Formula	Symmetry	Theory	Remark	Estimated slope of the minimum direct gap vs. ln(V/V0) [eV]
Cu2NiB2O6	P2_1/c	ML-r2SCAN	-	0.7
titanium tungsten molybdenum oxide (TiWMoO8)	P3m1	ML-r²SCAN+rVV10	-	0.6
Mn9ZnCuO20	P-1	ML-r²SCAN+U	-	0.1
Ta7In7Ni7Mo2WO42	C2/c	ML-r2SCAN	-	0.7
yttrium molybdenum oxide (Y2MoO5)	I4/m	ML-r²SCAN+U	-	0.7
scandium yttrium oxide (ScY15O24)	C2	ML-r2SCAN	-	-3.6
calcium manganese fluoride (CaMn2F6)	Pbcn	ML-r²SCAN+U	-	0.6
C12H6Br2N2O4Zn	Fdd2	ML-r²SCAN+rVV10	-	0.8
Ba3Bi(CN)3	P6_3/m	ML-r2SCAN	-	0.7
ZnNiAl4O8	R3m	ML-r²SCAN+U	-	-0.8
C18H14F4I2N2S2	P-1	ML-r²SCAN+rVV10	-	0.7
potassium silicide (K2Si3)	Fmmm	ML-r²SCAN+rVV10	-	0.6
potassium barium vanadium oxide (KBaVO4)	Pnma	ML-r2SCAN	-	-0.6
Cs3Mg3Be6AsS13	P-1	ML-r²SCAN+rVV10	-	0.6
magnesium cobalt platinum oxide (MgCoPtO4)	Pnma	ML-r²SCAN+U	-	-0.5
Ge3Te2S	C2/m	ML-r²SCAN+rVV10	-	4.0
PtSi3N2	P1	ML-r2SCAN	-	-1.3
SeGe3O9	C2/m	ML-r²SCAN+U	-	-6.9
Hg2TiSe3F2	Pnma	ML-r2SCAN	-	0.3
LaCr4Rh2WO18	P1	ML-r²SCAN+U	-	0.2
praseodymium thorium oxide (Pr2ThO5)	Pnma	ML-r2SCAN	4f levels left out	-0.3
Bi3NbMoO8Cl4	P21/m	ML-r²SCAN+rVV10	-	2.3
barium tin antimonide (Ba4SnSb4)	P4_2/nmc	ML-r²SCAN+rVV10	-	1.4
CaZrGeO5	C2/c	ML-r2SCAN	-	-2.6
C6H6SnN2O4	C2/c	ML-r²SCAN+rVV10	-	1.6
GaInF6	P-1	ML-r²SCAN+U	-	-1.8
C12H16Br2N2Li2O7Se2	C2	ML-r²SCAN+rVV10	-	0.7
Ba3P2Se3Cu4	P6_3	ML-r²SCAN+rVV10	-	-0.2
potassium sodium silicide (K3NaSi4)	P2_1/c	ML-r2SCAN	-	-1.2
C7H6ZnN4S2	P2_1/c	ML-r²SCAN+rVV10	-	0.5
Cs2Ti(NO3)6	R-3	ML-r2SCAN	-	-0.3
C12H24MgO2	P-1	ML-r²SCAN+rVV10	-	-2.0